{"formula": "Sr2InO3F", "sg": "I41/a", "xc": "ML-HSE", "birefringence": 0.02}
{"formula": "indium(III) selenide (10-10) deposited on RbBaF3(110) [Pm-3m]", "xc": "ML-r2SCAN+rVV10", "shortest distance across [Å]": 2.0}
{"formula": "LaCoGeSi", "sg": "P2_1/m, No. 11", "xc": "ML-r²SCAN", "interband ε2 (1 eV)": 22}
{"formula": "Zr2TiO6", "sg": "I-42d, No. 122", "xc": "ML-r2SCAN + SOC", "valence spin splitting [meV]": 0.0}
{"formula": "YbS2", "sg": "P4/nmm, No. 129", "xc": "ML-r²SCAN", "sunlight absorbed by an opaque piece [%]": 43}
{"formula": "C13H14Br2SiZr", "sg": "P-1, No. 2", "xc": "ML-r2SCAN+rVV10 shifted to the HSE06 gap", "predicted onset above band gap [eV]": 0.05}
{"formula": "CsKCd2As2", "sg": "P-3m1", "xc": "ML-r2SCAN+rVV10", "electron density of states mass [m_e]": 0.09}
{"formula": "LiCeOTe", "sg": "P-1, No. 2", "xc": "ML-r²SCAN", "volume [Å³ per atom]": 22}
{"formula": "LaNbNi2AsRh7", "sg": "Pmm2, No. 25", "xc": "ML-r²SCAN", "reflectance (450 nm) [%]": 58}
{"formula": "C10H8CdCs6Cl2", "sg": "P2_1/c, No. 14", "xc": "ML-r2SCAN+rVV10 shifted to the HSE06 gap", "onset of direct absorption at 10 per μm [eV]": 4.8}
{"formula": "Na3Fe(BiO3)2", "sg": "P2/m, No. 10", "xc": "ML-r2SCAN + SOC", "conduction spin splitting coefficient α [eV Å]": 0.000}
{"formula": "ScHfPd2Al4", "sg": "Amm2, No. 38", "xc": "ML-r²SCAN", "elastic constant (C66) [GPa]": 109}
{"formula": "Hf4ZnC3Br", "sg": "R3", "xc": "ML-r²SCAN", "resistivity times mean free path [×10⁻¹⁶ Ω m²]": 28}
{"formula": "NaHBrCl(011) surface", "sg": "P2_1, No. 4", "xc": "ML-r2SCAN+rVV10", "tensile surface stress averaged over directions [N/m]": 0.1}
{"formula": "Ti5Si2S", "sg": "I-43m, No. 217", "xc": "ML-r²SCAN", "permittivity at 633 nm (ε2)": 21}
{"formula": "Sr2Mg5Ag3H", "sg": "P-6m2", "xc": "ML-r²SCAN", "Debye temperature [K]": 234}
{"formula": "Am2NbOsO8", "sg": "P4mm, No. 99", "xc": "ML-r²SCAN", "states at Fermi level with spin-orbit coupling [per eV per atom]": 0.49}
{"formula": "Mg2OS", "sg": "Pnma, No. 62", "xc": "ML-r2SCAN+rVV10 shifted to the HSE06 gap", "birefringence at long wavelengths": 0.05}
{"formula": "SrHfV2O8", "sg": "C2/m", "xc": "ML-r²SCAN", "electron Frohlich coupling": 4}
{"formula": "Mg9Ga2W", "sg": "P4/mmm, No. 123", "xc": "ML-r²SCAN", "absorption of a small sphere in water (700 to 1350 nm) [μm²/μm³]": 3.2}
{"formula": "ThPd", "sg": "Cmcm, No. 63", "xc": "ML-r²SCAN", "reflectance (550 nm) [%]": 55}
{"formula": "NdBi2O4I", "sg": "P4/mmm, No. 123", "case": "for T = 300 K", "xc": "ML-r²SCAN", "lattice thermal conductivity [W/(m K)]": 5}
{"formula": "K6Ba4H3S8N3O28", "sg": "C2/c", "xc": "ML-r²SCAN", "density [g/cm³]": 3.3}
{"formula": "Ba2CuAl", "sg": "Amm2, No. 38", "xc": "ML-r²SCAN", "daylight through a 10 nm film [%]": 38}